Rough figures, taken from calculations and perturbed at random.

For the shift in the Schottky barrier for electrons of the Se-on-Si defect in atomic layer 2 (site 1, next to 4 Si atoms) of the Si/amorphous Ti0.33Si0.67 junction, sample 3, approximate r²SCAN (Ansatz, unrelaxed) yields about -0.6 eV.
If approximate r²SCAN (VASP, relaxed) is used for the Sb-for-Si substitution in layer 5 of a-Ti0.33(Si,Ge)0.67/Si0.5Ge0.5 interface sample 4 (site 1, NN: 1 Ge + 3 Si), the resulting shift in the Schottky barrier for electrons is about -0.67 eV.
Checked the approximate HSE06 + spin-orbit coupling shift in the Schottky barrier for electrons for the Sb-for-Si substitution in layer 3 of a-Ti0.50(Si,Ge)0.50/Si0.5Ge0.5 interface sample 12 (site 2, NN: 2 Ge + 2 Si) and got -0.9 eV.
Next is P for Si in plane 1 (site 3, with 2 Pt and 2 Si as neighbours) at a contact of amorphous Pt0.50Si0.50 on Si, sample 2, where approximate HSE06 + spin-orbit coupling puts the shift in the Schottky barrier for electrons at about -0.12 eV.
Approximate r²SCAN (VASP, relaxed, k points: 3, spin orbit: False) predicts the shift in the Schottky barrier for electrons for In for Ge in the film (site 11, with 4 Ti, 2 Ge and 1 Si as neighbours) at a contact of amorphous Ti0.50(Si,Ge)0.50 on Si0.5Ge0.5, wide sample 4 to be about 0.12 eV.
Evaluating the shift in the Schottky barrier for electrons for substitutional S on Ge site 6 of plane 3, with 1 Ge and 3 Si nearest neighbors, in wide sample 7 of an amorphous Ti0.50(Si,Ge)0.50 contact to Si0.5Ge0.5 with approximate HSE06 + spin-orbit coupling gives about -0.2 eV.
The approximate r²SCAN (VASP, relaxed, force limit: 0.01) result for the shift in the Schottky barrier for electrons of the Sb_Si defect with 1 Ti and 4 Si in its coordination shell at site 5 in plane 1 of the Si/a-Ti0.50Si0.50 junction (wide sample 6) is -0.2 eV.
Note that the approximate r²SCAN (VASP, relaxed) shift in the Schottky barrier for electrons for Al for Si in plane 4 (site 3, with 4 Si as neighbours) at a contact of amorphous Ti0.50Si0.50 on Si, wide sample 3 is 0.34 eV.
Approximate HSE06 (VASP, unrelaxed, k points: 2, spin orbit: False) | In_Ge at the a-Ti0.50(Si,Ge)0.50/Si0.5Ge0.5 contact (plane 4, site 3, 2 Ge + 2 Si neighbours, sample 10) | shift in the Schottky barrier for electrons | about 0.58 eV
For the B-for-Si substitution in layer 2 of a-Ti0.50(Si,Ge)0.50/Si0.5Ge0.5 interface sample 13 (site 1, NN: 1 Ge + 3 Si), the shift in the Schottky barrier for electrons at the approximate r²SCAN (Ansatz, unrelaxed) level of theory is 0.34 eV.
In the approximate r²SCAN (VASP, relaxed, k points: 4) description of P for Ge in the film (site 11, with 6 Ti and 2 Si as neighbours) at a contact of amorphous Ti0.50(Si,Ge)0.50 on Si0.5Ge0.5, sample 10, the shift in the Schottky barrier for electrons is -0.2 eV.
Note that the approximate r²SCAN (Ansatz, on VASP's structure, k points: 4) shift in the Schottky barrier for electrons for the B-on-Si defect in atomic layer 4 (site 1, next to 4 Si atoms) of the Si/amorphous Ti0.50Si0.50 junction, sample 23 is 0.65 eV.
For B substituting for Ge in the amorphous layer at the Ti0.50(Si,Ge)0.50/Si0.5Ge0.5 interface (site 3, coordinated by 4 Ti and 3 Si, wide sample 3), we find the approximate r²SCAN (VASP, relaxed) shift in the Schottky barrier for electrons to be 0.01 eV.
For the shift in the Schottky barrier for electrons of the a-Ti0.50(Si,Ge)0.50/Si0.5Ge0.5 interface with S replacing Si in the amorphous film (site 1, neighboring 3 Ge and 1 Si, wide sample 1), approximate HSE06 (VASP, unrelaxed) yields about -0.41 eV.
Result for an amorphous Ti0.50Si0.50 contact on Si (sample 4) with As in place of the Si atom at site 1 in the film (adjacent to 1 Ti and 3 Si), approximate r²SCAN (VASP, relaxed, k points: 4) level, shift in the Schottky barrier for electrons: about -0.05 eV.
The approximate HSE06 + spin-orbit coupling data give the shift in the Schottky barrier for electrons for an amorphous Ti0.50Si0.50 contact on Si (sample 6) with As in place of the Si atom at site 11 in the film (adjacent to 5 Ti and 2 Si) as about 0.06 eV.
The approximate HSE06 + spin-orbit coupling value of the shift in the Schottky barrier for electrons for the B-on-Si defect in atomic layer 2 (site 1, next to 4 Si atoms) of the Si/amorphous Ti0.50Si0.50 junction, sample 22 is 0.5 eV.
